Estimates from a network trained on simulations for known or invented materials (not calculations).

When Mn on Cd's site in HgCdO2 in R-3m is calculated with ML-r2SCAN with HSE06 band edges (remark: further charges may be stable), the (+/0) defect level above the top of the valence band is 1.47 eV.
When the interface of AgNbO3 with NaTa0.25Nb0.75O3 (substrate: SrTiO3(001)) is calculated with an ML model of a dielectric-dependent hybrid + SOC (remark: this method failed a lab check), the valence band lineup (AgNbO3 measured from NaTa0.25Nb0.75O3) is 1.01 eV.